Estimates for ideal, clean interfaces

According to ML-estimated r2SCAN+rVV10, the litharge-structured PbO(001)–Hf(0001) interface (remark: this method failed a lab check: a work of adhesion's change between two substrates) has a work of separation of 0.88 J/m².